# Approximate values from a learned model for real and hypothetical materials (not calculations)

crystal	space group	case	functional	remark	result
Ba4ZrSe6	R-3c	Rb on Ba's site	an ML model of the study of a defect (r2SCAN, against HSE06's band edges, with one trapped carrier's self-interaction removed)	further charges may be stable	mid-gap defect formation energy in the most favourable chemical-potential limit -0.21 eV
In2PdThO6	C2	In antisite on the Pd site, under the most favorable growth conditions for the defect	ML-r2SCAN with HSE06 band edges	further charges may be stable	defect formation energy at mid-gap 0.57 eV
HgCdTe2	P-4m2	interstitial Ga	an ML model of the study of a defect (r2SCAN+rVV10, against HSE06's band edges)	further charges may be stable	mid-gap defect formation energy in the most favourable chemical-potential limit 0.99 eV
magnesium diselenite (MgSe2O5)	Pbcn	F substituting for O, under the most favorable growth conditions for the defect	ML-r2SCAN with HSE06 band edges	further charges may be stable	defect formation energy at mid-gap 1.49 eV